# Properties predicted by machine learning for real and hypothetical materials (not first-principles results)

Crystal  Symmetry  System  Method  Remark  Result
MgRh3Ge4  Pm  -  ML-r2SCAN meta-GGA  -  imaginary part of the interband dielectric function at 1.25 eV 17.2
tetragonal Nb14MoV  P4/mmm, tetragonal  -  ML-r2SCAN meta-GGA  -  N(EF) with SOC 1.16 per eV per atom
Bi2CoO3(MoO4)  Pbcm  -  ML-r2SCAN+U+rVV10  -  effective mass of holes in the c direction 9.0 m₀
trigonal Y8Sc3NbNi16Ir12  P31m, trigonal  -  ML-r2SCAN meta-GGA  -  bulk resistivity × electron mean free path 23.2 ×10⁻¹⁶ Ω m²
rhombohedral Pd3ZnCo8Ba16  R3m, rhombohedral  -  ML-r2SCAN meta-GGA  -  density 5.05 g cm⁻³
CuPd(110) on Ta2C(01−11) (anti-CdI2 structure)  -  -  ML-r2SCAN+rVV10  this method failed a lab check  Wad (capped at 2γ_metal) 3.83 J/m2
rhombohedral ordered Zn0.5Cd0.5Te  R3m, rhombohedral  Cd-on-Te antisite (Cd(Te))  ML-DD-RSH-CAM  further charges may be stable  donor level (+/0) below Ec 0.95 eV
monoclinic C14H14CuIP2O2  Pc, monoclinic  -  ML-r2SCAN+rVV10  -  energy separation between the two highest valence bands 0.009 eV
orthorhombic ZrTi5Fe3Ni3  Cmmm, orthorhombic  -  ML-r2SCAN meta-GGA  -  stiffness coefficient c12 94 GPa
AgCd2BSe2S2  Cm  -  ML-r2SCAN+rVV10  -  stiffness coefficient c13 46 GPa
hexagonal Zr5NiBi3  P63/mcm, hexagonal  -  ML-r2SCAN meta-GGA  -  vibrational contribution to the free energy at 298 K -40 meV/atom
monoclinic K3Pr(AsO4)2  P21, monoclinic  -  ML-HSE06 hybrid DFT  -  double refraction 0.023
Y3Ho10Mg48Sb3Ir3  I4mm  -  ML-r2SCAN meta-GGA  4f levels left out  predicted energy gap including spin-orbit interaction 0.00 eV
Sb(TeO3)F  Pnma  -  ML-r2SCAN+rVV10  -  stiffness coefficient c11 54 GPa
Ni3O2Se2  C2/m  -  ML-r2SCAN meta-GGA  -  stiffness coefficient c13 68 GPa
WMo2Te6  C2/m  -  ML-r2SCAN+rVV10  -  cohesive energy 4.13 eV atom⁻¹
CaHf4N6  P1  -  ML-r2SCAN+SOC  -  k-linear conduction-band spin-splitting coefficient 0.0823 eV Å
tetragonal Zn2NF (zinc nitride fluoride)  I41/amd, tetragonal  (001) slab, from the bulk band edges  ML-HSE06 hybrid DFT  -  E_vac − E_CBM 2.87 eV
tetragonal Sc4Ni5Mn  P4/mmm, tetragonal  -  ML-r2SCAN meta-GGA  -  bare conduction-electron plasma energy Ep 5.36 eV
tetragonal TiIr3  I4/mmm, tetragonal  -  ML-r2SCAN+rVV10  -  E 471 GPa
orthorhombic Sc3AuGa3  Imm2, orthorhombic  -  ML-r2SCAN meta-GGA  -  stiffness coefficient c44 49.4 GPa
orthorhombic Rb3VTe2Se2  Fmm2, orthorhombic  -  ML-r2SCAN+rVV10  -  ΔHf (incl. SOC) -1.08 eV atom⁻¹
rhombohedral Ti3BTe  R32, rhombohedral  -  ML-r2SCAN meta-GGA  -  modulus of hydrostatic compression 133 GPa
monoclinic Cu2SnO5  P21/c, monoclinic  -  ML-r2SCAN meta-GGA  -  E 152 GPa
monoclinic Rh2ScSi  P21/c, monoclinic  -  ML-r2SCAN meta-GGA  -  lowest free-carrier plasma energy 1.62 eV
rhombohedral ScNi3Cu9  R32, rhombohedral  -  ML-r2SCAN meta-GGA  -  E 147 GPa
triclinic Ba13Mo2  P-1, triclinic  -  ML-r2SCAN meta-GGA  -  saturation magnetic polarisation Js 0.008 T
CaLaAuPt  F-43m  -  ML-r2SCAN meta-GGA  -  spectral position of the reflectivity minimum 585 nm
trigonal Tl3Li2CeCl9  P-3m1, trigonal  -  ML-r2SCAN+rVV10 shifted to the HSE06 gap  -  absorption coefficient at 589 nm from direct transitions 0.1 per μm
tetragonal Ca2ZnIn8  P4/mmm, tetragonal  -  ML-r2SCAN meta-GGA  -  reflectance at a wavelength of 633 nm 80.7 %
rhombohedral PbNiF6  R-3, rhombohedral  at 300 K  ML-r2SCAN+U  -  κ_lat (c axis) 7.6 W m⁻¹ K⁻¹
monoclinic SrNiP2O7  P21/c, monoclinic  at 300 K  ML-r2SCAN+U  -  Γ_4ph as a percentage of Γ_total for heat-carrying phonons 7.8